# Approximate values from a learned model (not calculations)

Imm2 Cu2SnTe3(010)/Pm-3m NdHg(111) junction by ML-r2SCAN+rVV10 (remark: this method failed a lab check) → work of separation 1.94 J/m²
orthorhombic Sr3Ga2P4 in Pnnm, no. 58 by ML-r2SCAN+rVV10 (remark: without LO-TO splitting) → highest zone-center phonon frequency 341 cm⁻¹
(111)-oriented orthorhombic YAgSi2 surface in Cmcm, no. 63 by an ML model of the study of adsorption in HSE06+D4 (starting from r2SCAN's structures) → adsorption energy of O by HSE06+D4 -1.35 eV
amorphous silicon zirconium oxynitride (Si0.94Zr0.06O1.217N0.522) by ML-r2SCAN+rVV10 (remark: a learned potential made the glass) → Young's modulus 116 GPa